Values estimated by a neural network for real and hypothetical materials (not first-principles results)

NaNpO3 (Pnma, No. 62) was studied in ML-r2SCAN, where its modulus of rigidity equals 51 GPa.
Within ML-r2SCAN, Y6ScMg22 (R3m, No. 160) is found to have a plasma energy ħω_p of 2.8 eV.